Estimates for ideal, clean interfaces

At the estimated r2SCAN+rVV10 level, P-4m2 Si3Ge(110) [diamond structure (100)] on Fd-3m La2Sn2O7(100) shows an interface separation energy of 4.27 J/m2. At the estimated r2SCAN+rVV10 level, BeS(110) on top of ZnF2(101) shows an interface separation energy of 1.49 J/m2. At the estimated r2SCAN+rVV10 level, Zr3Al3C5(0001) on top of FeNi3(111) shows an interface separation energy of 3.53 J/m2. At the estimated r2SCAN+rVV10 level, P63mc InN(10-10) on P-4m2 AlInAs2(001) [zincblende (100)] shows an interface separation energy of 1.44 J/m2. According to estimated r2SCAN+rVV10, Ir(111) on baddeleyite-type HfO2(001) (remark: this method failed a lab check: a work of adhesion's change between two substrates) has a work of interfacial separation per unit area of 1.48 J/m2. At the estimated r2SCAN+rVV10 level, HoS(100) on top of Mo2N(001) shows an interface separation energy of 1.98 J/m2. At the estimated r2SCAN+rVV10 level, P42/mnm MgSb2O6(100) on Pm-3m BaSnO3(100) shows an interface separation energy of 1.09 J/m2. According to estimated r2SCAN+rVV10, ThIr5(0001) on top of CaCd2Sb2(10-11) (remark: this method failed a lab check: work of separation) has an interface separation energy of 2.7 J/m2.